Within ML-DFT-HSE06, La on Si's site in Ba2La2Si2O9 (P21/c) (remark: further charges may be stable) is found to have a (-1/0) acceptor level above the valence band of 1.45 eV.